Estimates, from a fitted model

Columns: ML-estimated thermal conductivity [W m⁻¹ K⁻¹]; ML-estimated Debye temperature [K]; ML-estimated fusion temperature [kelvin]
Ca(HS)2 | 7.1 283 847
Al2In0.3Sn0.7 | 62 265 696
LiTa0.2Nb0.8O3 | 3.02 515 1495
BaLi2SiSe4 | 1.44 232 1306
NdCo4Sb12 | 3.65 297 1219
MnSi2 | 10.3 729 1498
orthorhombic Sc2CN3Br [Cmmm, orthorhombic] | 5.6 357 1524
Sn3P2 | 23.5 263 776
YNiAs | 9.2 332 1705
Nd6Nb3FeO18 | 1.97 426 2023
Cd2GeSb4Sn | 2.59 201 706
Cd4HfN4 | 4.63 318 1493
YbBi2Cd2 | 1.95 142 878
PtAs4S4Cl2 | 1.97 196 653
Eu3Er4BrO9 | 2.78 331 2203
Sr3FeO4F | 3.26 400 1783